These calculated values have been blurred a little, so none is exact.

[approximate DFT-r2SCAN] The migration barrier E_m in the [0 1 0] direction for interstitial P diffusion in θ-Al2O3 (C2/m, net charge +5) (remark: r2SCAN's barrier changed by +0.41 eV from the smaller supercell to the larger, so it may not be converged in the cell's size; In r2SCAN a form with the displaced host atom further from the guest, or the host further rearranged, lies up to 0.6 eV below the lowest compact form) is about 2.50 eV.
For B migration by the interstitial mechanism in ZrO2 (P21/c, monoclinic, charge +3), we find the approximate DFT-HSE06 migration barrier E_m in the [0 0 1] direction to be 0.00 eV.
The value we adopt for the approximate DFT-HSE06 migration barrier E_m in the [0 1 0] direction of interstitial Ag diffusion in β-Ga2O3 (C2/m, singly positive) is 0.20 eV.
Based on approximate DFT-HSE06, the migration energy (E_m) for three-dimensional transport for interstitial N diffusion in bixbyite In2O3 (Ia-3, triply positive) is estimated at about 1.3 eV.
In this work, the barrier to migration along the (0 0 1) plane for Br migration by the interstitial mechanism in InGaAs2 (P-4m2, ordered zinc-blende, charge +1) at the approximate DFT-r2SCAN level is 1.02 eV.
What does approximate DFT-r2SCAN give for the migration energy (E_m) for three-dimensional transport of interstitial Na diffusion in 3C-SiC (F-43m, singly positive)? about 1.9 eV.
In this work, the migration energy (E_m) for three-dimensional transport for V_B-mediated Sn_B diffusion in zinc blende BAs (F-43m, doubly negative) (remark: The r2SCAN search in 216 sites also met a path whose top is at only about 3.6 eV) at the approximate DFT-r2SCAN level is 3.90 eV.
As for As migration by the interstitial mechanism in ZnTe (F-43m, zinc-blende, charge -1), the migration energy (E_m) for three-dimensional transport with approximate DFT-HSE06 comes out at about 0.37 eV.
Property: migration energy (E_m) for three-dimensional transport; system: Zr migration by the interstitial mechanism in LaAlO3 (R-3c, rhombohedral, charge +2, unpaired electrons: 2) (remark: In HSE06 the form with 0 unpaired electrons is 0.20 eV lower, and its own barrier is 2.22 eV); approximate DFT-r2SCAN value: about 1.16 eV.
With the approximate DFT-r2SCAN functional, the migration energy (E_m) for three-dimensional transport for V_Zn-mediated Cu_Zn diffusion in zinc blende ZnTe (F-43m, triply negative) (remark: The guest and the vacancy have formal charges of one sign, so they may repel, and be kept together only by the definition) works out to 1.0 eV.
Our approximate DFT-r2SCAN estimate of the migration barrier E_m in the [0 0 1] direction for interstitial As diffusion in β-Ga2O3 (C2/m, net charge +5) (remark: r2SCAN's barrier changed by +0.31 eV from the smaller supercell to the larger, so it may not be converged in the cell's size; In r2SCAN a form with the displaced host atom further from the guest, or the host further rearranged, lies up to 0.4 eV below the lowest compact form) is about 1.6 eV.
If approximate DFT-HSE06 is used for interstitial Cu diffusion in rutile SnO2 (P42/mnm, singly positive), the resulting migration barrier E_m in the [0 0 1] direction is about 0.2 eV.
At the approximate DFT-HSE06 level, the migration energy (E_m) for three-dimensional transport for Ga migration by the vacancy mechanism in InP (F-43m, zinc-blende, on In's site, paired with a vacancy of In, charge -3) is 2.99 eV.
Next is V_Pt-mediated Au_Pt diffusion in fcc Pt (Fm-3m), where approximate DFT-r2SCAN puts the migration energy (E_m) for three-dimensional transport at about 1.1 eV.
Going by approximate DFT-r2SCAN, the migration energy (E_m) for three-dimensional transport for interstitial Ta diffusion in zinc blende ZnTe (F-43m, doubly positive, unpaired electrons: 3) (remark: The search reached its limit of time before it had tried every likely hop, so a lower path is likelier than usual; If the spin changes on the way, to 1 unpaired electrons, the barrier in r2SCAN could be as low as 1.74 eV) should be about 1.59 eV.
Note on interstitial Mn diffusion in bixbyite Sc2O3 (Ia-3, triply positive, unpaired electrons: 4): migration energy (E_m) for three-dimensional transport with approximate DFT-HSE06 is 1.02 eV.
The migration energy (E_m) for three-dimensional transport that approximate DFT-HSE06 assigns to interstitial Pd diffusion in wurtzite BeO (P63mc, doubly positive) is 0.71 eV.
The barrier to migration along the (0 0 1) plane that approximate DFT-r2SCAN assigns to interstitial Ca diffusion in bulk 2H-MoS2 (P63/mmc, doubly positive) (remark: r2SCAN's barrier changed by -0.28 eV from the smaller supercell to the larger, so it may not be converged in the cell's size) is about 1.2 eV.
